KVOBr4 (space group C2) by ML-DFT-r2SCAN → electron Frohlich coupling 4.0
Sr2ScZn10In3Te12Se5 (space group Cmc21) by ML-r2SCAN+rVV10 and r2SCAN → electron Frohlich coupling 1.11
AgAl3(SO4)2(OH)6 (space group R-3m) by ML-DFT-r2SCAN → electron Frohlich coupling 2.94
K9SrBr3F20 (space group Cm) by ML-DFT-r2SCAN → electron Frohlich coupling 13.7
Ba2TbTaO6 (space group I4/m) by ML-DFT-r2SCAN → electron Frohlich coupling 2.71
Cs2CuCl3 (space group Pnma) by ML-r2SCAN+rVV10 and r2SCAN → electron Frohlich coupling 2.87
SrNd3MgInO8 (space group Amm2) by ML-DFT-r2SCAN → electron Frohlich coupling 2.25
Ag3WO4Cl (space group P4/nmm) by ML-DFT-r2SCAN → electron Frohlich coupling 2.34
zircon-type SmAsO4 by ML-DFT-r2SCAN → electron Frohlich coupling 2.03
CaB4O7 (space group Pmn21) by ML-DFT-r2SCAN → electron Frohlich coupling 5.6
C8H7EuO9S (space group P-1) by ML-DFT-r2SCAN → electron Frohlich coupling 8.3
Na3WO4Br (space group P4/nmm) by ML-DFT-r2SCAN → electron Frohlich coupling 3.51
La(OH)2Br (space group Pnma) by ML-DFT-r2SCAN → electron Frohlich coupling 7.0
Zn2P2Te6 (space group R-3) by ML-r2SCAN+rVV10 and r2SCAN → electron Frohlich coupling 0.47
CuCd3AlTe5 (space group C2221) by ML-r2SCAN+rVV10 and r2SCAN → electron Frohlich coupling 0.237
KCa2H5 (space group P42/mnm) by ML-r2SCAN+rVV10 and r2SCAN → electron Frohlich coupling 2.21